| formula | space group | case | theory | remark | acceptor ionization energy (0/-) [eV] |
|---|---|---|---|---|---|
| monoclinic dipotassium tetrathionate | Cc, monoclinic | N_O center | ML-r²SCAN with HSE06 band edges | further charges may be stable | 2.2 |
| trigonal Ba₇SrHf₂Re₄N₁₆ | P3̄m1, trigonal | Pt_N center | ML-r²SCAN with HSE06 band edges | further charges may be stable | 1.0 |
| HgCdO2 | R-3m | N on O's site | ML-HSE06 | further charges may be stable | 1.6 |
| monoclinic Sc₃InS₆ | C2, monoclinic | V_Sc center | ML-r²SCAN+rVV10 with HSE06 band edges | further charges may be stable | 0.6 |
| SiO2 | P3221 | N on O's site | ML-HSE06 | further charges may be stable | 3.7 |
| orthorhombic lanthanum(III) molybdate | Pbcn, orthorhombic | Pd_O center | ML-r²SCAN with HSE06 band edges | further charges may be stable | 4.1 |
| trigonal Sc₄In₂O₉ | P3̄c1, trigonal | N_O center | ML-HSE06 | further charges may be stable | 2.2 |
| triclinic BaMg₈Cd₇O₁₆ | P1̄, triclinic | N_O center | ML-r²SCAN with HSE06 band edges | further charges may be stable | 1.5 |